These calculated values have been blurred a little, so none is exact

At the approximate hybrid DFT (HSE06) level, Al on Hf's site next to Ta on Hf's site in monoclinic HfO2 (P21/c) shows a binding energy Eb ((Al_{Hf}-Ta_{Hf})¹⁻ formed from Al_{Hf}¹⁻ + Ta_{Hf}⁰, > 0 is attractive) of 0.36 eV.

According to approximate DFT (r2SCAN), N migration by the interstitial mechanism in SiC (P63mc) (4H, charge -1) has an Em in the (0 0 1) plane of 2.58 eV.

At the approximate hybrid DFT (HSE06) level, hydrogen at an interstitial site paired with carbon replacing oxygen (H_{i}–C_{O}) in ordered Hf0.5Zr0.5O2 (Pc) (ordered arrangement of the alloy atoms) shows a transition level ε(3+/1+) measured from the VBM of 3.3 eV.

At the approximate hybrid DFT (HSE06) level, the nitrogen self-interstitial paired with hydrogen at an interstitial site (N_{i}–H_{i}) in wurtzite aluminium nitride (P63mc) shows a binding energy Eb ((H_{i}-N_{i})¹⁺ formed from H_{i}¹⁺ + N_{i}⁰, > 0 is attractive) of 1.36 eV.

At the approximate DFT (r2SCAN) level, F migration by the vacancy mechanism in Al2O3 (C2/m) (θ-phase, on O's site, paired with a vacancy of O, charge +1) (remark: At the highest saddle the closed shell isn't the lowest electronic state) shows a migration barrier along [0 1 0] of 3.91 eV.